Q: What does ML-r2SCAN meta-GGA give for YCu2ZnGa (space group Imm2)?
A: The rms Fermi velocity is 6.77 ×10⁵ m/s.

Q: What does ML-r2SCAN shifted to the HSE06 gap give for KTb2CuTe4 (space group Cmcm)?
A: The efficiency of an ideal solar cell 0.5 μm thick by direct absorption is 18.5 %.

Task: estimate the ML-r2SCAN meta-GGA result for rhombohedral Bi6Co3Pb3SrY2 (space group R-3m).
Answer: interband ε2 (0.75 eV) 30.6

Q: What does ML-r2SCAN+rVV10 shifted to the HSE06 gap give for orthorhombic K2MoSe4 (space group Pnma)?
A: The direct absorption at 589 nm is 13.1 per μm.